Estimates, from a fitted model

# ML-estimated thermal conductivity [W/mK]; ML-estimated bulk modulus [GPa]; ML-estimated enthalpy of formation [eV/atom]
LiSc0.6Lu0.4F4 = 4.0 79 -3.97
CoSb2Se = 4.6 93 -0.29
La0.05Dy0.95H3O3 = 3.0 74 -2.12
Sc0.402S2Rh0.268 = 3.5 46.9 -1.04
Hg0.9Ni0.1S = 0.62 50 -0.26
Zn0.84Be0.04Mg0.0384Cd0.0816Se = 3.3 64 -0.87
Ag3SiSb7 = 1.5 52 0.01
LaSNiO = 2.9 93 -2.18